Within ML-r2SCAN meta-GGA, a Zr3Mg/a-HfO2 gate stack (remark: a learned potential made the glass) is found to have a unrelaxed work of separation of 2.73 J/m². Within ML-r2SCAN meta-GGA, a HfTi/a-ZrO2 gate stack (remark: a learned potential made the glass) is found to have a unrelaxed work of separation of 4.67 J/m². Within ML-r2SCAN meta-GGA, In3Ca on amorphous ZrO2 (remark: a learned potential made the glass) is found to have a unrelaxed work of separation of 1.72 J/m². Within ML-r2SCAN meta-GGA, a Hf3Mn/a-HfO2 gate stack (remark: a learned potential made the glass) is found to have a unrelaxed work of separation of 3.79 J/m². Within ML-r2SCAN meta-GGA, a largely disordered TaIr/a-Al2O3 gate stack (remark: a learned potential made the glass) is found to have a unrelaxed work of separation of 3.51 J/m². Within ML-r2SCAN meta-GGA, a NbCu/a-HfSiO4 gate stack (remark: a learned potential made the glass) is found to have a unrelaxed work of separation of 1.09 J/m². a V3Pd/a-HfO2 gate stack, with 2 O/nm² at the interface was studied in ML-r2SCAN meta-GGA (remark: a learned potential made the glass), where its unrelaxed work of separation equals 3.17 J/m². Within ML-r2SCAN meta-GGA, a Tc3Ti/a-HfO2 gate stack, with 7 O/nm² at the interface (remark: a learned potential made the glass) is found to have a unrelaxed work of separation of 3.36 J/m².